Estimates for ideal, clean interfaces

## Al-terminated LiAlO2(101) covered by Ce(001)
ML-predicted r2SCAN+rVV10 results
remark: this method failed a lab check: a work of adhesion's change between two substrates
work of separation (WoS): 2.25 J m-2

## AuSn4(110) [Ccce]/LaPt2(111) [Fd-3m] interface
ML-predicted r2SCAN+rVV10 results
work of interfacial separation: 2.39 J m-2

## Pm-3m ScPt3(100) on P-4m2 AlInAs2(100) [zincblende (110)]
ML-predicted r2SCAN+rVV10 results
remark: this method failed a lab check: work of separation
work of interfacial separation: 2.83 J m-2

## Bi(0001) on O-ended PdCoO2(0001) (delafossite structure)
ML-predicted r2SCAN+rVV10 results
remark: this method has passed no lab check, and failed one on pairs that react
work of separation (WoS): 1.52 J m-2

## Fe(110) [Im-3m]/V3B2(201) [P4/mbm] interface
ML-predicted r2SCAN+rVV10 results
work of interfacial separation: 5.52 J m-2

## HfO2(100) [P42/nmc]/GdVO4(110) [I41/amd] interface
ML-predicted r2SCAN+rVV10 results
work of interfacial separation: 1.56 J m-2

## MnIr(110) [P4/mmm]/ZrO2(110) [Fm-3m] interface
ML-predicted r2SCAN+rVV10 results
remark: this method failed a lab check: work of separation
work of interfacial separation: 2.02 J m-2

## P63/mmc C(0001) on R-3m Bi2Se3(0001)
ML-predicted r2SCAN+rVV10 results
remark: this method failed a lab check: work of separation
work of interfacial separation: 0.29 J m-2

## Pm-3m HfRu(110) on Pm-3m SrHg(111)
ML-predicted r2SCAN+rVV10 results
work of interfacial separation: 2.04 J m-2

## AlTi4N3(0001) [P63/mmc]/Ca(111) [Fm-3m] interface
ML-predicted r2SCAN+rVV10 results
work of interfacial separation: 2.27 J m-2

## RuO2(101) [P42/mnm]/Si(100) [Fd-3m] interface
ML-predicted r2SCAN+rVV10 results
remark: this method failed a lab check: work of separation
work of interfacial separation: 2.9 J m-2

## InAs(110) [F-43m]/Pb3O4(100) [Pbam] interface
ML-predicted r2SCAN+rVV10 results
work of interfacial separation: 0.69 J m-2

## R-3m Bi3Se4(0001) on R-3 BiI3(01-12)
ML-predicted r2SCAN+rVV10 results
remark: this method failed a lab check: work of separation
work of interfacial separation: 0.2 J m-2

## I4/mmm In(101) on Fd-3m Pd13Te3(111)
ML-predicted r2SCAN+rVV10 results
work of interfacial separation: 3.04 J m-2

## F-43m LuNiSb(110) on C2/m BaBiO3(010)
ML-predicted r2SCAN+rVV10 results
work of interfacial separation: 3.01 J m-2

## Pd3Te2(110) [Cmcm]/Ga2Te5(100) [I4/m] interface
ML-predicted r2SCAN+rVV10 results
remark: this method failed a lab check: work of separation
work of interfacial separation: 0.82 J m-2

## NiSi2(111) [Fm-3m]/Ta2O5(110) [C2/c] interface
ML-predicted r2SCAN+rVV10 results
remark: this method failed a lab check: work of separation
work of interfacial separation: 1.15 J m-2

## LaCu2(10-11) [P6/mmm]/ZrGe(001) [Pnma] interface
ML-predicted r2SCAN+rVV10 results
work of interfacial separation: 2.07 J m-2

## Ta2N(0001) [P-31m]/ZrTe(10-11) [P-6m2] interface
ML-predicted r2SCAN+rVV10 results
work of interfacial separation: 3.48 J m-2

## TiSi2(021) [Cmcm]/NiSb(10-10) [P63/mmc] interface
ML-predicted r2SCAN+rVV10 results
work of interfacial separation: 1.74 J m-2

## Hf2Te(001) [C2/m]/InGaSb2(100) [P-4m2] [zincblende (110)] interface
ML-predicted r2SCAN+rVV10 results
remark: this method failed a lab check: work of separation
work of interfacial separation: 0.75 J m-2

## RbSmS2(10-14) [R-3m]/BN(0001) [P63/mmc] interface
ML-predicted r2SCAN+rVV10 results
work of interfacial separation: 0.26 J m-2

## Y2BiO2(001) [I4/mmm]/InAs(100) [F-43m] interface
ML-predicted r2SCAN+rVV10 results
remark: this method failed a lab check: work of separation
work of interfacial separation: 2.14 J m-2

## Sn-terminated CaSnO3(010) covered by V(110)
ML-predicted r2SCAN+rVV10 results
remark: this method failed a lab check: a work of adhesion's change between two substrates
work of separation (WoS): 4.72 J m-2

## CoSn(20-21) [P6/mmm]/SrZn2As2(10-11) [P-3m1] interface
ML-predicted r2SCAN+rVV10 results
remark: this method failed a lab check: work of separation
work of interfacial separation: 1.08 J m-2

## Ni3Si(100) [Pm-3m]/Pt(100) [Fm-3m] interface
ML-predicted r2SCAN+rVV10 results
work of interfacial separation: 4.91 J m-2

## Imma BaPbO3(110) on P42/nmc HfO2(101)
ML-predicted r2SCAN+rVV10 results
work of interfacial separation: 1.46 J m-2

## Pd7Se4(110) [P21212]/Ti8C5(0001) [R-3m] interface
ML-predicted r2SCAN+rVV10 results
work of interfacial separation: 4.3 J m-2

## DyH2(110) [Fm-3m]/Ta2N(10-10) [P-31m] interface
ML-predicted r2SCAN+rVV10 results
work of interfacial separation: 2.51 J m-2

## SmRh(100) [Pm-3m]/Ho(10-10) [P63/mmc] interface
ML-predicted r2SCAN+rVV10 results
work of interfacial separation: 3.98 J m-2

## Hf5Al3N(10-10) [P63/mcm]/SrTl(110) [Pm-3m] interface
ML-predicted r2SCAN+rVV10 results
work of interfacial separation: 1.96 J m-2

## TaNi2(110) [I4/mmm]/ZrTe(11-20) [P-6m2] interface
ML-predicted r2SCAN+rVV10 results
work of interfacial separation: 2.47 J m-2